ML-r²SCAN gives Sb6Hf5Ir [C2/m, #12] an intrinsic resistivity at 300 K of 70 uOhm cm.
ML-r²SCAN predicts that the (010) face of Sr2AlSnS5 [Cmc2_1, #36] has an E_surf of 0.40 J m-2.
ML-r²SCAN+rVV10 with HSE06 band edges predicts that Pnma Ni2Si(001) on R-3m GeSb2Te4(0001) (remark: this method failed a lab check) has an electron Schottky barrier of 0.04 eV.
ML-PBEsol+U gives BiHfTaO6 [Pna21] (remark: without LO-TO splitting) a highest optical phonon frequency at Γ of 850 1/cm.
ML-HSE gives KYP2O7 [Cmcm, #63] an estimated energy band gap of 6.98 eV.
ML-r²SCAN predicts that Sc on β-Ga2O3(001) has a γ_int of -6.56 J m-2.
ML-r²SCAN+rVV10 with HSE06 band edges gives Au(001) in contact with matlockite-type BiOCl(001) an electron Schottky barrier of 0.23 eV.
ML-r²SCAN+rVV10 with HSE06 band edges gives PrOI(001) with an Ag(100) overlayer (remark: this method failed a lab check; 4f levels left out) an electron Schottky barrier of 1.07 eV.
ML-HSE gives an aluminum-for-terbium substitution in Tb6Ge4Te11Se2 [Pnma, #62] (remark: further charges may be stable; 4f levels left out) a charge-state transition level (0/+) referenced to the VBM of 0.01 eV.
ML-r²SCAN+U gives Li2WO3 [C2/m] a hole effective mass of 3.5 m0.
ML-r²SCAN+rVV10 predicts that amorphous Al72Li28 oxide (remark: a learned potential made the glass) has a density of 2.79 g/cm³.
ML-r²SCAN predicts that ScMgGa [Pnma, #62] has a plasma energy ħω_p of 2.01 eV.